Output of a DFT surrogate for possibly hypothetical materials (not simulated directly):

## orthorhombic CoZr in Pnma, no. 62, (210) facet
ML-RPBE results
adsorption energy of atomic nitrogen at the GGA-RPBE level: -1.40 eV

## rhombohedral Cu2SrLi2As2 in R-3m, no. 166, (10-11) facet
ML-BEEF-vdW, on RPBE's structures results
O adsorption energy (BEEF-vdW): -0.25 eV

## Ga3Ag6Cu in P21/m, (10-2) surface
ML-r²SCAN results
ΔE_ads(H2O) at the r²SCAN level: -0.29 eV

## cubic FeNb2Ge in Fm-3m, no. 225, (110) facet
ML-RPBE results
adsorption energy of atomic nitrogen at the GGA-RPBE level: -1.90 eV

## cubic Al2CuCo20B6 in Fm-3m, no. 225, (111) facet
an ML model of the study of adsorption in HSE06+D4 (starting from r2SCAN's structures) results
hydrogen adsorption energy E_ads at the HSE06-D4 level: -0.80 eV

## Ac4Si9P3Rh4 in C2, (110) surface
ML-RPBE results
DFT-RPBE CO adsorption energy: -1.05 eV

## tetragonal AlFePt2 in P4/nmm, no. 129, (001) facet
ML-RPBE results
adsorption energy of atomic hydrogen at the GGA-RPBE level: -0.13 eV

## rhombohedral TiWC2 in R-3m, no. 166, (10-14) facet
ML-r²SCAN results
r²SCAN adsorption energy of H: -0.01 eV

## monoclinic V4Li3NaO12 in C2, no. 5, (30-1) facet
an ML model of the study of adsorption in HSE06+D4 (starting from r2SCAN's structures) results
hydrogen adsorption energy E_ads at the HSE06-D4 level: -0.99 eV

## triclinic Al12Ti7 in P-1, no. 2, (100) facet
ML-r²SCAN results
ΔE_ads(NH3) at the r²SCAN level: -1.13 eV

## KLi7B12N4O16 in Cm, (010) surface
an ML model of the study of adsorption in HSE06 (starting from r2SCAN's structures) results
ΔE_ads(OH) at the HSE06 level: 0.43 eV

## rhombohedral Au8Nb3Se in R3m, no. 160, (11-20) facet
an ML model of the study of adsorption in HSE06 (starting from r2SCAN+rVV10's structures) results
ΔE_ads(CO) at the HSE06 level: -1.53 eV

## monoclinic InMn2TaSc3Se7 in P21/m, no. 11, (10-1) facet
ML-RPBE results
adsorption energy of atomic oxygen at the GGA-RPBE level: -0.73 eV

## orthorhombic Ta2EuO6 in Pbam, no. 55, (031) facet
an ML model of the study of adsorption in HSE06+D4 (starting from r2SCAN's structures) results
energy of adsorption of OH from the D4-corrected HSE06 hybrid functional: -1.18 eV

## Hf2NiGe in P21/m, (20-1) surface
an ML model of the study of adsorption in HSE06+D4 (starting from r2SCAN's structures) results
carbon adsorption energy E_ads at the HSE06-D4 level: 1.35 eV

## Co2ScN3 in P-4m2, (201) surface
ML-RPBE results
adsorption energy of atomic nitrogen at the GGA-RPBE level: 0.70 eV